{"compound": "Mg6Y5Ge", "space_group": "P2/m", "method": "ML-r²SCAN", "interband ε2 (1.25 eV)": 27.1}
{"compound": "cubic NdPdSb", "space_group": "No. 216", "method": "ML-r²SCAN+rVV10 and r²SCAN", "largest longitudinal e [C/m²]": 0.39}
{"compound": "TaMn8Nb9VFe3", "space_group": "F-43m", "method": "ML-r²SCAN", "interband ε2 (0.5 eV)": 91}
{"compound": "La2RuTi3Ge4", "space_group": "P-4m2", "method": "ML-r²SCAN", "interband ε2 (1.5 eV)": 22.6}
{"compound": "monoclinic Rb₃Pb₂NpS₆", "space_group": "No. 12", "method": "ML-r²SCAN+rVV10", "distance to the next valence band of its spin [eV]": 0.138}
{"compound": "hexagonal Mg₄Ir₂GaSi", "space_group": "No. 187", "method": "ML-r²SCAN", "states at the Fermi level [per eV per atom]": 0.457}
{"compound": "NiTi(PO4)2", "space_group": "P21/m", "method": "ML-HSE06", "electronic polarisability [Å³ per formula unit]": 14.3}
{"compound": "amorphous GeSiON (31.2 at.% Ge, 3.9 at.% Si, 54.5 at.% O and 10.4 at.% N)", "method": "ML-r²SCAN with HSE06's shift", "remark": "a learned potential made the glass; this method failed a lab check", "refractive index at 633 nm": 1.742}
{"compound": "tetragonal RbAg₃Se₂", "space_group": "No. 103", "method": "ML-r²SCAN shifted to the HSE06 gap", "direct absorption at 589 nm [per μm]": 7.1}
{"compound": "triclinic Cr₄O₅F₃", "space_group": "No. 2", "method": "ML-r²SCAN+U", "magnetic moment [μB per atom]": 0.884}
{"compound": "orthorhombic La₂Pd₅Al₄", "space_group": "No. 69", "method": "ML-r²SCAN", "wavelength (dip in reflectance) [nm]": 426}
{"compound": "hexagonal Ag₃La₉O₃(YO₃)₈", "space_group": "No. 189", "method": "ML-r²SCAN", "vibrational free energy (200 K) [meV/atom]": 35.9}